Rough figures, taken from calculations and perturbed at random

m-zirconium(IV) oxide, Nb-Si pair (Nb_Zr–Si_Zr)
functional: approximate HSE
binding energy (positive if they attract) (Nb_Zr(+1) + Si_Zr(0) → Nb_Zr–Si_Zr(+1)): 0.26 eV

low quartz (silicon(IV) oxide), Ge-N pair (Ge_Si–N_O)
functional: approximate HSE
binding energy (positive if they attract) (Ge_Si(0) + N_O(0) → Ge_Si–N_O(0)): -0.12 eV

4H-carborundum (P6_3mc, no. 186), Ga-vacancy pair (Ga_Si–V_Si)
functional: approximate HSE
remark: Ga_Si–v_Si can rearrange into a lower defect
transition level below conduction band (-2/-3): 0.82 eV

beta-gallium sesquioxide (C2/m, no. 12), Li-Li pair (Li_Ga–Li_Ga)
functional: approximate HSE
binding energy (positive if they attract) (between neutral defects): 2.17 eV

wurtzite aluminium nitride (P6_3mc, no. 186), vacancy-H pair (V_N–H_i)
functional: approximate HSE
binding energy (positive if they attract) (v_N(0) + H_i(-1) → v_N–H_i(-1)): 1.23 eV

rutile (titanium(IV) oxide), Al-Ga pair (Al_Ti–Ga_Ti)
functional: approximate HSE
remark: sensitive to the host's soft mode
binding energy (positive if they attract) (between neutral defects): 0.04 eV

α-Al2O3 (R-3c), C on O's site next to N on O's site
functional: approximate HSE
binding energy (positive if they attract) (C_O(-1) + N_O(-1) → C_O–N_O(-2)): -0.5 eV

indium gallium zinc oxide (InGaZnO4) (P2/m, no. 10), vacancy-H pair (V_O–H_i), alloy in an ordered configuration
functional: approximate HSE
remark: v_O–H_i(+3) may not be converged
binding energy (positive if they attract) (Fermi level at mid-gap): -0.27 eV

tungstenite (tungsten(IV) sulfide) (P6_3/mmc, no. 194), N-Ta pair (N_S–Ta_W)
functional: approximate HSE
transition level above valence band (0/-1): 0.72 eV

diamond-cubic carbon, Br diffusing interstitially, q=+1
functional: approximate r²SCAN
migration barrier (in all three dimensions): 6.29 eV

HfO2 (Pca21), La on Hf's site next to interstitial H
functional: approximate HSE
binding energy (positive if they attract) (La_Hf(0) + H_i(+1) → La_Hf–H_i(+1)): 0.2 eV

zinc-blende GaAs (F-43m), Ga on As's site next to interstitial Li
functional: approximate HSE
binding energy (positive if they attract) (Ga_As(-1) + Li_i(+1) → Ga_As–Li_i(0)): 0.9 eV